Estimated by a model fitted to DFT

* m-HfO2, complex of Ca at a Hf site and an extra, interstitial Mn atom: ML-predicted HSE06 binding energy (positive if they attract) (Ca_Hf(-2) + Mn_i(+1) → Ca_Hf–Mn_i(-1)) 0.95 eV
* Al2O3 (C2/m), Fe hopping via vacancies, θ-phase, on Al's site, paired with a vacancy of Al, charge -2: surrogate r2SCAN activation energy for migration 2.76 eV